Formula; Theory; Remark; Result
film of Rb2O (110) on WS2 (0001); ML-r²SCAN+rVV10 with HSE06 band edges; -; valence band lineup (Rb2O measured from WS2) 0.56 eV
P-3m1 Nd2O2S(0001) on Cmc21 Al4CO4(010); ML-r²SCAN+rVV10 with HSE06 band edges; 4f levels left out; valence band lineup (Nd2O2S measured from Al4CO4) 1.03 eV
film of BiOBr (001) on Ge (110), lattice match 4; ML-r²SCAN+rVV10 with HSE06 band edges; -; valence band lineup (BiOBr measured from Ge) -3.11 eV
film of trigonal GeO2 (10-11) on TeO3 (0001), lattice match 2; ML-r²SCAN+rVV10 with HSE06 band edges; -; valence band lineup (GeO2 measured from TeO3) -0.23 eV
film of TiO2 (101) [I41/amd] on FeSi (100); ML-r²SCAN+rVV10 with HSE06 band edges; -; valence band lineup (TiO2 measured from FeSi) -2.67 eV
film of MgS (100) on BaHI (001); ML-r²SCAN+rVV10 with HSE06 band edges; -; valence band lineup (MgS measured from BaHI) 0.23 eV
Fd-3m La2Hf2O7(110) on P21/c Bi2O3(010); ML-r²SCAN+rVV10 with HSE06 band edges; -; valence band lineup (La2Hf2O7 measured from Bi2O3) -0.94 eV
I-42m Ag2BaGeS4(110) on Ibam SiS2(100); ML-r²SCAN+rVV10 with HSE06 band edges; -; valence band lineup (Ag2BaGeS4 measured from SiS2) 2.58 eV